Machine-learning estimates, not calculations

{"compound": "orthorhombic Ca3VN3 (100) on SiO2 (110) (I-42d)", "method": "estimated r²SCAN+rVV10", "work per unit area to separate the interface into two free surfaces [J/m2]": 2.31}
{"compound": "cubic VRh3 (110) on orthorhombic AlGaN2 (100) [wurtzite (11-20)]", "method": "estimated r²SCAN+rVV10", "remark": "this method failed a lab check: work of separation", "work per unit area to separate the interface into two free surfaces [J/m2]": 2.73}
{"compound": "P63/mmc Tc(0001) on P4132 Mo3Al2C(100)", "method": "estimated r²SCAN+rVV10", "work per unit area to separate the interface into two free surfaces [J/m2]": 4.52}
{"compound": "cubic VN (100) on tetragonal BiOI (001)", "method": "estimated r²SCAN+rVV10", "remark": "this method failed a lab check: work of separation", "work per unit area to separate the interface into two free surfaces [J/m2]": 0.53}
{"compound": "cubic MgPd (100) on hexagonal Ti3SiC2 (10-12)", "method": "estimated r²SCAN+rVV10", "work per unit area to separate the interface into two free surfaces [J/m2]": 3.3}
{"compound": "cubic Nb (111) on tetragonal BaS3 (100)", "method": "estimated r²SCAN+rVV10", "remark": "this method failed a lab check: work of separation", "work per unit area to separate the interface into two free surfaces [J/m2]": 4.05}
{"compound": "cubic YbPd (110) on monoclinic In2Si2O7 (110)", "method": "estimated r²SCAN+rVV10", "remark": "this method failed a lab check: work of separation", "work per unit area to separate the interface into two free surfaces [J/m2]": 2.05}
{"compound": "Ba (110) on ruthenium diboride-type OsB2 (210)", "method": "estimated r²SCAN+rVV10", "remark": "this method has passed no lab check, and failed one on pairs that react", "reversible work per unit area to separate the interface into two free surfaces [J/m2]": 2.12}
{"compound": "hexagonal CdSe (10-10) on hexagonal CdS (0001)A", "method": "estimated r²SCAN+rVV10", "work per unit area to separate the interface into two free surfaces [J/m2]": 0.67}
{"compound": "Fm-3m ScSe(100) on P213 RuGe(100)", "method": "estimated r²SCAN+rVV10", "remark": "this method failed a lab check: work of separation", "work per unit area to separate the interface into two free surfaces [J/m2]": 2.11}
{"compound": "orthorhombic MoGe2 (100) on tetragonal MgSiAs2 (110)", "method": "estimated r²SCAN+rVV10", "remark": "this method failed a lab check: work of separation", "work per unit area to separate the interface into two free surfaces [J/m2]": 1.48}
{"compound": "cubic TbTe (100) on hexagonal CdS (10-10)", "method": "estimated r²SCAN+rVV10", "remark": "this method failed a lab check: work of separation", "work per unit area to separate the interface into two free surfaces [J/m2]": 0.78}
{"compound": "Fm-3m Co2FeSi(111) on P63/mmc ScTe(10-13)", "method": "estimated r²SCAN+rVV10", "work per unit area to separate the interface into two free surfaces [J/m2]": 3.03}
{"compound": "monoclinic Ta2Te3 (20-1) on cubic Ge (111)", "method": "estimated r²SCAN+rVV10", "remark": "this method failed a lab check: work of separation", "work per unit area to separate the interface into two free surfaces [J/m2]": 0.65}
{"compound": "P213 ZrOS(110) on Fd-3m CoCr2O4(110)", "method": "estimated r²SCAN+rVV10", "work per unit area to separate the interface into two free surfaces [J/m2]": 2}
{"compound": "tetragonal Nd2O2Te (103) on cubic LiZnN (110)", "method": "estimated r²SCAN+rVV10", "work per unit area to separate the interface into two free surfaces [J/m2]": 0.98}
{"compound": "cubic RuSi (100) on cubic CdTe (110)", "method": "estimated r²SCAN+rVV10", "work per unit area to separate the interface into two free surfaces [J/m2]": 1.09}
{"compound": "orthorhombic AlInN2 (010) [wurtzite (10-10)] on monoclinic ScAl3N4 (010) [wurtzite (11-20)]", "method": "estimated r²SCAN+rVV10", "work per unit area to separate the interface into two free surfaces [J/m2]": 1.85}
{"compound": "rhombohedral Ga2O3 (0001) on hexagonal SrCuAs (0001)", "method": "estimated r²SCAN+rVV10", "work per unit area to separate the interface into two free surfaces [J/m2]": 1.65}
{"compound": "cubic ZrC (100) on hexagonal SrAg5 (10-10)", "method": "estimated r²SCAN+rVV10", "work per unit area to separate the interface into two free surfaces [J/m2]": 1.36}
{"compound": "Rh (001) on α-MoB-type MoB (110)", "method": "estimated r²SCAN+rVV10", "remark": "this method has passed no lab check, and failed one on pairs that react", "reversible work per unit area to separate the interface into two free surfaces [J/m2]": 4.73}
{"compound": "cubic MgAg (110) on cubic ZnSe (110)", "method": "estimated r²SCAN+rVV10", "remark": "this method failed a lab check: work of separation", "work per unit area to separate the interface into two free surfaces [J/m2]": 0.94}
{"compound": "cubic Fe3Al (110) on orthorhombic Ag2SO4 (011)", "method": "estimated r²SCAN+rVV10", "remark": "this method failed a lab check: work of separation", "work per unit area to separate the interface into two free surfaces [J/m2]": 1.84}
{"compound": "cubic ErMg (100) on cubic YRh2 (100)", "method": "estimated r²SCAN+rVV10", "work per unit area to separate the interface into two free surfaces [J/m2]": 3.71}
{"compound": "La (001) on MnP-type PtSi (011)", "method": "estimated r²SCAN+rVV10", "remark": "this method has passed no lab check, and failed one on pairs that react", "reversible work per unit area to separate the interface into two free surfaces [J/m2]": 3.1}
{"compound": "orthorhombic CoGe2 (110) on cubic BaNbO3 (100)", "method": "estimated r²SCAN+rVV10", "work per unit area to separate the interface into two free surfaces [J/m2]": 2.11}
{"compound": "hexagonal Zr2InN (10-10) on cubic LaSn3 (100)", "method": "estimated r²SCAN+rVV10", "work per unit area to separate the interface into two free surfaces [J/m2]": 1.45}
{"compound": "monoclinic ZrTe3 (10-1) on tetragonal BaTiO3 (110)", "method": "estimated r²SCAN+rVV10", "remark": "this method failed a lab check: work of separation", "work per unit area to separate the interface into two free surfaces [J/m2]": 0.77}
{"compound": "orthorhombic Pt3Ge2 (100) on cubic Ag (100)", "method": "estimated r²SCAN+rVV10", "work per unit area to separate the interface into two free surfaces [J/m2]": 2.41}
{"compound": "tetragonal PbF4 (001) on orthorhombic FeAs2 (101)", "method": "estimated r²SCAN+rVV10", "work per unit area to separate the interface into two free surfaces [J/m2]": 2.83}
{"compound": "cubic Na (110) on rhombohedral RbLaSe2 (0001)", "method": "estimated r²SCAN+rVV10", "remark": "this method failed a lab check: work of separation", "work per unit area to separate the interface into two free surfaces [J/m2]": 0.38}
{"compound": "orthorhombic CoB (110) on tetragonal TiAl (110)", "method": "estimated r²SCAN+rVV10", "work per unit area to separate the interface into two free surfaces [J/m2]": 4.51}